Estimates, from a fitted model

# ML-estimated highest optical phonon frequency [cm⁻¹]; ML-estimated bulk modulus [gigapascals]; ML-estimated elastic modulus [GPa]
Al0.8722Rh0.0178B2: 992, 170, 280
S4SiZr: 581, 45, 62
MgSi2(BO4)2: 1227, 140, 200
Bi(BrCl)3: 348, 10, 13
Rb2PdN2: 1132, 31, 38